Estimated by a model fitted to DFT

ML-estimated r²SCAN+rVV10 gives ZrSi₂(010) with a NdHg(110) overlayer a work of separation of 2.61 J/m2.
ML-estimated r²SCAN+rVV10 predicts that Ti₃InN(100) with an Y₂C₃(110) overlayer has a work of separation of 2.51 J/m2.